# Properties predicted by machine learning for possibly hypothetical materials

We ran ML-DFT (r2SCAN) on Cd2SeTe (110) with a Fe3Pt overlayer and found that its interface energy is 1.87 J/m².
When YAu on diamond(001) is calculated with ML-DFT (r2SCAN), the interface energy is 3.22 J/m².
When Ga2AsP (001) with a LaGe overlayer is calculated with ML-DFT (r2SCAN), the interface energy is -0.54 J/m².
When Ga2AsP (110) with a TaPd3 overlayer is calculated with ML-DFT (r2SCAN), the interface energy is 0.65 J/m².
When GaAs (110) with a VRh3 overlayer is calculated with ML-DFT (r2SCAN), the interface energy is 0.52 J/m².
We ran ML-DFT (r2SCAN) on MgIn on Ge(111) and found that its interface energy is 0.40 J/m².
When Si (001) with an AuGa overlayer, with segregated Au is calculated with ML-DFT (r2SCAN), the interface energy is 0.71 J/m².
When GaN (10-10) with an YIr overlayer is calculated with ML-DFT (r2SCAN), the interface energy is 0.23 J/m².
When GaP (110) with a La2Sb overlayer is calculated with ML-DFT (r2SCAN), the interface energy is -0.88 J/m².
We ran ML-DFT (r2SCAN) on AlGaN2 (10-10) with a Re overlayer and found that its interface energy is 2.69 J/m².
When InAs (001) with a Ta3Sn overlayer is calculated with ML-DFT (r2SCAN), the interface energy is 0.56 J/m².
When ZnSe (001) with an YSb overlayer is calculated with ML-DFT (r2SCAN), the interface energy is -0.57 J/m².